According to ML-r2SCAN+rVV10 with HSE06 band edges, the TiSi2 (010) [Cmcm]/Cu2CdGeTe4 (001) contact (remark: this method failed a lab check) has a φBn of 0.2 eV.
According to ML-r2SCAN meta-GGA, ZrScZnInN [P3m1] has a ΔEf of -1.0 eV/atom.
According to ML-r2SCAN+rVV10 with HSE06 band edges, the Nb (110)–Sb2O3 (100) (valentinite type) interface has a φBn of 1.0 eV.
According to ML-r2SCAN meta-GGA, a (110)-oriented FrF surface [F-43m, cubic] has an IP of 5.2 eV.
At the ML-r2SCAN meta-GGA level, amorphous SiO2/HfO2 with a mixed-oxide dipole layer (75% Ti, 25% Ba) (remark: a learned potential made the glass; this method failed a lab check; the HfO2 is largely crystalline) shows a Vth shift of -0.50 V.
According to ML-r2SCAN+rVV10 with HSE06 band edges, the TiAl (101)–BeO (10−10) (wurtzite type) interface has a φBn of 4.8 eV.
According to ML-r2SCAN meta-GGA, the (011) surface of MnCoMoAs2 [Pnma] has a surface energy γ of 1.1 J/m².
According to ML-r2SCANh, BiGaO3 [Pnma] has an electronic contribution to the dielectric constant of 5.8.
At the ML-r2SCAN meta-GGA level, TiMo4Bi2C3 [Pm-3m] shows an electron-phonon resistivity at 300 K of 56 μΩ cm.
At the ML-r2SCAN, quasi-harmonic to first order level, Ba2NbO3N [I4/mmm] shows a direction-averaged linear expansion coefficient αL(300 K) computed with the r2SCAN functional of 11 10⁻⁶/K.
At the ML-r2SCAN meta-GGA level, a (010)-oriented Na2RaS2 surface [Ibam, orthorhombic] shows an IP of 4.3 eV.
According to ML-r2SCAN meta-GGA, Co16Fe58P26 metallic glass (remark: a learned potential made the glass; the modulus is about 15% above a fully relaxed glass's) has a Young's modulus of 155 GPa.
According to ML-r2SCAN meta-GGA, the VSi2–GaP (100) interface has an energy per unit interface area of 1.6 J/m².
According to ML-r2SCAN+rVV10, Ba2HfSe4 [I4/mmm, tetragonal] (remark: without LO-TO splitting) has a highest optical phonon frequency at Γ of 228 cm^-1.
According to ML-HSE06 with spin–orbit coupling, an In0.5Ga0.5As0.5625P0.4375/ZnS1−xSex (x = 0.875) heterostructure (substrate: GaAs(001)) (remark: this method failed a lab check) has a band offset CBM(ZnS0.125Se0.875) − CBM(In0.5Ga0.5As0.5625P0.4375) of 0.3 eV.
At the ML-r2SCAN meta-GGA level, a (010)-oriented Ca3P3N7 surface [P2/c, monoclinic] shows a surface energy γ of 1.2 J/m².